Calculated results with some random noise added

With approximate hybrid DFT (HSE06), we obtain for the P_C–Oᵢ center in 4H-carborundum (remark: P_C–O_i(+1) is lower with its parts further apart; at or just beyond a band edge in HSE06) a transition level above valence band (+3/+1) of -0.38 eV.

Calculations on the Au_Si–Sb_Si center in Si (elemental silicon) with approximate hybrid DFT (HSE06) yield a transition level above valence band (+1/0) of -0.46 eV.

With approximate hybrid DFT (HSE06), we obtain for the C_O–Si_Ga center in β-gallium sesquioxide (remark: C_O–Si_Ga(+5) may not be converged) a transition level above valence band (+5/+1) of 1.98 eV.

With approximate hybrid DFT (HSE06), we obtain for N on O's site next to Sr on Zr's site in monoclinic ZrO2 (P21/c) (remark: N_O–Sr_Zr(+5) may not be converged) a transition level above valence band (+5/+3) of 0.19 eV.

With approximate hybrid DFT (HSE06), we obtain for the La_Hf–Mg_Hf center in monoclinic hafnium(IV) oxide (P2₁/c, #14) (remark: the host may rearrange around La_Hf–Mg_Hf(+2); the host may rearrange around La_Hf–Mg_Hf(0)) a transition level above valence band (+2/0) of 0.02 eV.

Calculations on the Ge_La–N_O center in hexagonal lanthanum sesquioxide with approximate hybrid DFT (HSE06) (remark: Ge_La–N_O(+8) may not be converged; Ge_La–N_O(+6) may not be converged) yield a transition level above valence band (+8/+6) of 0.6 eV.

Calculations on the C_Si–O_N center in beta-trisilicon tetranitride with approximate hybrid DFT (HSE06) yield a transition level above valence band (-1/-2) of 4.65 eV.

Calculations on the V_O–Hᵢ center in low quartz (silicon(IV) oxide) with approximate hybrid DFT (HSE06) (remark: v_O–H_i(+3) is lower with its parts further apart; v_O–H_i(+3) may not be converged) yield a transition level above valence band (+3/+1) of 1.55 eV.

Calculations on the N_O–Hᵢ center in MgO (magnesium monoxide) with approximate hybrid DFT (HSE06) yield a transition level above valence band (+1/0) of 0.68 eV.

Calculations on the C_Al–V_O center in corundum (aluminum(III) oxide) with approximate hybrid DFT (HSE06) (remark: C_Al–v_O(-1) can rearrange into a lower defect; C_Al–v_O can rearrange into a lower defect) yield a transition level above valence band (+1/-1) of 4.38 eV.

Calculations on the Mg_B–V_N center in hexagonal boron nitride with approximate hybrid DFT (HSE06) yield a transition level above valence band (0/-1) of 3.91 eV.

Calculations on the Hf_Al–Mg_Al center in AlN (aluminium nitride) with approximate hybrid DFT (HSE06) yield a transition level above valence band (0/-1) of 5.2 eV.

With approximate hybrid DFT (HSE06), we obtain for the O_N–V_N center in GaN (gallium mononitride) a transition level above valence band (+1/0) of 2.66 eV.